# Estimates from a network trained on simulations for materials that may not exist

ML-hybrid DFT (HSE06) run on CsLaP2S6 (No. 14), V_S center (remark: further charges may be stable) finished: trap level E_t − E_v (0/+1) = 0.77 eV
ML-DFT (r2SCAN) run on Y3Mg3PdAl2(10-10) slab (No. 189) finished: surface formation energy = 1.19 J m⁻²
ML-r2SCAN with HSE06's shift run on amorphous Al0.9B0.1O0.333N0.778 (remark: a learned potential made the glass; this method failed a lab check) finished: predicted optical band gap (Tauc) = 4.12 eV
ML-r2SCAN+rVV10 run on SrGaSb (No. 187) finished: ΔH_f = -0.75 eV atom⁻¹
ML-r2SCAN on a learned potential's paths run on Sn2GeAs4 (No. 111), tin diffusing interstitially, ion charge: 3, path: the easiest finished: migration energy barrier = 0.68 eV
ML-r2SCAN+rVV10 run on silver aluminium sulfide (AgAlS2) (No. 122), (110) surface finished: ionization potential = 6.34 eV
ML-HSE06 + spin-orbit coupling run on AlGaAs (12.5% Al)/Al0.5Ga0.5As0.9375P0.0625 grown on Ge(110) (remark: this method failed a lab check) finished: valence band offset E_v(Al0.125Ga0.875As) − E_v(Al0.5Ga0.5As0.9375P0.0625) = 0.25 eV
ML-DFT (r2SCAN) run on MnVGa3FeCo5Rh (No. 156) finished: ΔH_f = -0.29 eV atom⁻¹
ML-r2SCAN with hybrid band edges run on interface between amorphous Al0.9Lu0.1N and GaN (remark: a learned potential made the glass; this method failed a lab check) finished: conduction band offset (CBO, Al0.9Lu0.1N1 relative to GaN) = 0.90 eV
ML-DFT (r2SCAN) run on Ca6Mg2Cd4Pb3O18 (No. 9) finished: ΔH_f = -2.13 eV atom⁻¹
ML-r2SCAN+rVV10 with HSE06 band edges run on β-NaFeO2-structured MgSiN2 (010)/Ni (111) interface finished: φ_Bn = 3.03 eV
ML-DFT (r2SCAN) run on amorphous Al2O3 covered by crystalline IrTa (remark: a learned potential made the glass) finished: work of separation W_sep without relaxation = 3.35 J m⁻²
ML-DFT (r2SCAN) run on LuCuO3 (No. 62) (remark: without LO-TO splitting) finished: highest phonon wavenumber at q = 0 (without LO–TO splitting) = 649 cm^-1
ML-r2SCAN+rVV10 run on CsLaMnTe3 (No. 63) finished: m_e* = 2.9 m_e
ML-DFT (r2SCAN) run on GaGeAsS (P-6m2) finished: shear modulus = 18.6 GPa
ML-r2SCAN+rVV10 with HSE06 band edges run on HoMnPS (C2/m), S vacancy, in the growth that favours it most (remark: further charges may be stable) finished: formation energy with the Fermi level at midgap = 2.20 eV